A fitted model's guesses (not calculations):

We ran ML-DFT (r2SCAN) on Au with Ir in solid solution (850 K) and found that its GB segregation free energy is -0.06 eV.

We ran ML-DFT (r2SCAN) on Al with N in solid solution (650 K) and found that its GB segregation free energy is -0.34 eV.

We ran ML-DFT (r2SCAN) on O in Al at 900 K and found that its GB segregation free energy is -0.29 eV.

When Ni with Cd in solid solution (900 K) is calculated with ML-DFT (r2SCAN), the GB segregation free energy is -0.72 eV.

We ran ML-DFT (r2SCAN) on Ru with Ti in solid solution (600 K) and found that its GB segregation free energy is -0.28 eV.

We ran ML-DFT (r2SCAN) on Ca solute in hcp Co at 800 K and found that its GB segregation free energy is -1.34 eV.

When Pb in Au at 600 K is calculated with ML-DFT (r2SCAN), the GB segregation free energy is -0.47 eV.

When Pt with Al in solid solution (900 K) is calculated with ML-DFT (r2SCAN), the GB segregation free energy is 0.01 eV.